Rough figures, taken from calculations and perturbed at random.

With exchange and correlation described by approximate HSE06, the metastable transition level below conduction band (0/-1) for Si on Al's site next to interstitial N in wurtzite AlN (P63mc) is about 0.11 eV.
The approximate HSE06 result for the metastable transition level below conduction band (0/-1) of tantalum on the zirconium site paired with the zirconium vacancy in monoclinic zirconium dioxide (remark: the host may rearrange around Ta_Zr–v_Zr(0)) is 2.94 eV.
This section concerns phosphorus on the silicon site paired with a hydrogen interstitial defect in alpha-quartz silica (No. 154) (remark: the host may rearrange around P_Si–H_i(-2)), whose metastable transition level below conduction band (-1/-2) in approximate HSE06 is about 0.93 eV.
Next is the hafnium vacancy paired with the oxygen vacancy in ferroelectric orthorhombic hafnia, where approximate HSE06 puts the metastable transition level below conduction band (-1/-2) at about 4.31 eV.
For reference, the approximate HSE06 metastable transition level below conduction band (-1/-2) for aluminum on the hafnium site paired with a hydrogen interstitial defect in monoclinic hafnia (No. 14) is about 3.08 eV.
[approximate HSE06] The metastable transition level below conduction band (+5/+4) for sulfur on the oxygen site paired with an oxygen self-interstitial in m-hafnia (remark: S_O–O_i(+4) has rearranged away from the named sites) is about 5.44 eV.
The short answer is that the approximate HSE06 metastable transition level below conduction band (0/-1) for scandium on the hafnium site paired with a copper interstitial defect in monoclinic hafnia (No. 14) is about 0.65 eV.
In this work, the metastable transition level below conduction band (0/-1) for zirconium on the hafnium site paired with a hydrogen interstitial defect in o-hafnia (No. 29) at the approximate HSE06 level is about 3.4 eV.
Q: What is the approximate HSE06 metastable transition level below conduction band (-2/-3) for nitrogen on the oxygen site paired with the lanthanum vacancy in rhombohedral perovskite LAO? A: about 3.17 eV.
According to approximate HSE06, the metastable transition level below conduction band (+2/+1) for carbon on the oxygen site paired with titanium on the hafnium site in baddeleyite-type hafnia equals 2.42 eV.
For carbon on the nitrogen site paired with the boron vacancy in hexagonal boron nitride (remark: C_N–v_B(0) can rearrange into a lower defect; C_N–v_B can rearrange into a lower defect), the approximate HSE06 metastable transition level below conduction band (0/-1) is 3.25 eV.
Entry for indium on the hafnium site paired with the oxygen vacancy in monoclinic hafnia: approximate HSE06 metastable transition level below conduction band (0/-1) = about 2.53 eV.
Property: metastable transition level below conduction band (0/-1); system: aluminum on the gallium site paired with a hydrogen interstitial defect in wurtzite gallium nitride (No. 186); approximate HSE06 value: 1.22 eV.
The approximate HSE06 data give the metastable transition level below conduction band (+2/+1) for fluorine on the oxygen site paired with nitrogen on the oxygen site in cubic yttria (No. 206) as about 4.25 eV.
Going by approximate HSE06, the metastable transition level below conduction band (-2/-3) for the yttrium vacancy in cubic yttria should be 3.70 eV.
Approximate HSE06 metastable transition level below conduction band (-1/-2) for S on O's site next to Si on Hf's site in monoclinic HfO2 (P21/c) (remark: some electrons of S_O–Si_Hf(-2) may be the host's own; a level of S_O–Si_Hf may be missing): about 0.22 eV.
